IrO2(110)/1L-WS2 by ML-r2SCAN+rVV10 with HSE06 band edges (remark: this method failed a lab check) => n-type Schottky barrier 1.56 eV
TbSe2 (P21/c), Se vacancy by ML-DD-RSH-CAM (remark: further charges may be stable; 4f levels left out) => (0/1−) acceptor level above the valence band 0.47 eV